These notes report only estimates from a machine-learned model of what the named methods would give, not calculations or measurements. Some random noise has been added.

The ML-estimated HSE06 hybrid DFT result for the binding energy (positive if they attract) (between neutral defects) of a complex of an interstitial iron atom and a boron substitutional on gallium in zinc-blende GaP is 1.1 eV.
Evaluating the binding energy E_b (positive means attraction) for neutral defects for Cd on Ga's site next to interstitial Au in zinc-blende GaAs (F-43m) with ML-estimated HSE06 hybrid DFT gives 1.0 eV.
In the ML-estimated HSE06 hybrid DFT description of the platinum interstitial added to a vacancy decorated with three Si on adjacent substitutional sites in germanium, the sequential binding energy (energy with which the preformed neutral cluster holds one further neutral interstitial) is 4.6 eV.
Entry for the interface between Cu(111) and B-ended Mo2B(001) (CuAl2 type) containing an amount of chlorine equivalent to 2/3 ML (remark: not checked against measurements): ML-estimated r2SCAN meta-GGA interfacial work of separation = about 1.3 J/m².
The ML-estimated HSE06 hybrid DFT number for the E_bind for neutral pair from neutral constituents (energy cost of separating the pair) of Bi incorporated on the O sublattice complexed with a Nb interstitial defect in fluorite ceria is about 1.3 eV.
Here the binding energy of the complex (positive means attraction) for neutral defects for a vacancy–Na defect pair (V_P–Naᵢ) in zinc-blende gallium monophosphide is given by ML-estimated HSE06 hybrid DFT as 1.8 eV.
For the CuAu(101)/SiC(11-20) (4H structure) stack with 12.1 nitrogen atoms per square nanometre between the layers (remark: not checked against measurements), the relaxed interfacial work of separation expected from ML-estimated r2SCAN meta-GGA is 0.73 J/m².
Estimated dopant segregation energy for substitutional aluminum at an interface site in the VRh3/Si(111) stack (remark: an idealized interface) (ML-estimated r2SCAN meta-GGA): -1.3 eV.
System: an overlayer of Ga(010) on ZrO2(110) (polar orthorhombic hafnia structure) with an amount of oxygen equivalent to 1.00 ML at the buried interface (remark: not checked against measurements); functional: ML-estimated r2SCAN meta-GGA; work of separation (relaxed separated slabs minus the joined interface, per unit area, with the impurity on its preferred side): 2.02 J/m².
The predicted relaxed work of adhesion for the Pt(111)/Li2O(111) (antifluorite type) boundary decorated with aluminum at 7.9 atoms per nm² (remark: this method failed a lab check: a work of adhesion's change between two substrates), using ML-estimated r2SCAN+rVV10, is about 1.5 J/m².
The predicted work of separation after relaxation for the NiAl(110)/MgF2(100) (rutile type) interface with an amount of aluminum equivalent to 0.38 ML (remark: not checked against measurements), using ML-estimated r2SCAN meta-GGA, is 0.3 J/m².
Applied to a complex of P at the As position and Zn at the In position in CuAu-I ordered In0.5Ga0.5As (P-4m2, chemically ordered alloy), ML-estimated HSE06 hybrid DFT gives the binding energy Eb (positive = bound) for neutral defects as about 0.1 eV.
